PdIn–In2AsP(110) interface / ML-DFT (r2SCAN) / interfacial energy γ 0.74 J/m²
SnW3O7 (space group P6_3) / ML-r2SCANh / static relative permittivity 16.7
P4/mmm CoPt(001) on Fm-3m K2SiF6(111) / ML-r2SCAN+rVV10 with HSE06 band edges (remark: this method failed a lab check) / Schottky barrier height for electrons 4.87 eV
ScPt6Ge4 (space group R-3m) / ML-r2SCAN, quasi-harmonic to first order / r2SCAN-calculated average linear thermal expansivity at room temperature 12.6 ppm/°C
Ti2CCl2/1L-WSSe (Se side down) junction / ML-r2SCAN+rVV10 with HSE06 band edges (remark: this method failed a lab check) / Schottky barrier height for electrons 1.45 eV
CsK2H3 (space group P-3m1) / ML-r2SCAN+rVV10 / hole effective mass 1.18 mₑ
AuPt on amorphous Al2O3 / ML-DFT (r2SCAN) (remark: a learned potential made the glass; this method failed a lab check) / effective work function of the metal on the dielectric 5.21 eV
BaAg4Te3(101) slab (space group P4/mmm), from the bulk band edges / ML-hybrid DFT (HSE06) / E_vac − E_VBM 4.75 eV
BaSr(SiO3)2 (space group C2/c) / ML-DFT (r2SCAN) / static relative permittivity 8.7
Y5Mg5Al4Ga5Ge5 (space group R-3m) / ML-DFT (r2SCAN) / plasma frequency 3.05 eV
Zn(0001) on PbF2(111) / ML-r2SCAN+rVV10 with HSE06 band edges / Schottky barrier height for electrons 2.03 eV
Ni(001) on SrO(110) / ML-r2SCAN+rVV10 (remark: this method failed a lab check) / W_sep 1.74 J/m²
Mg4Cu2Ni9W3 (space group P2/c), (100) surface / ML-DFT (r2SCAN) / work function 4.14 eV
Th3W3N (space group Fd-3m) / ML-DFT (r2SCAN) / B0 147 GPa
ThPd5Au2 (space group I4/mmm) / ML-DFT (r2SCAN) / formation energy from the elements -0.57 eV atom⁻¹
Ag2Al(001) slab (space group I-42m) / ML-DFT (r2SCAN) / surface formation energy 1.04 J/m²
β-(Al0.25Ga0.75)2O3/β-Al1.25In0.25Ga0.5O3 heterostructure, (001) orientation, at the in-plane lattice constant of β-AlIn0.5Ga0.5O3 / an ML model of a dielectric-dependent hybrid with spin–orbit coupling (remark: this method failed a lab check) / barrier height for electrons going from β-Al0.5Ga1.5O3 to β-Al1.25In0.25Ga0.5O3 0.29 eV
Zr2Be2C3(10-10) slab (space group R-3m) / ML-DFT (LDA) / surface formation energy 2.83 J/m²
NaAcFeWO6 (space group P2_1) / ML-r2SCAN+U and HSE06 / static relative permittivity 21.5
SrAgGa3 (space group Cmcm), (130) surface / an ML model of the study of adsorption in HSE06+D4 (starting from r2SCAN's structures) / energy of adsorption of OH from the D4-corrected HSE06 hybrid functional -1.15 eV
TiSe2/1L-MoTe2 junction / ML-r2SCAN+rVV10 / unrelaxed W_sep 0.30 J/m²
Sr3AgAl4(121) slab (space group Pmmn) / ML-DFT (r2SCAN) / work function 3.04 eV
BaAl3Ge(110) slab (space group I4mm) / ML-DFT (PBEsol) / work function 3.50 eV
Y5TiZn3 (space group C222) / ML-DFT (r2SCAN) / plasma frequency 1.64 eV